Values estimated by a neural network for real and hypothetical materials.

amorphous Si78La22 oxynitride with 50% N
functional: ML-r2SCAN with HSE06's shift
remark: a learned potential made the glass; this method failed a lab check
predicted Tauc gap: 4.68 eV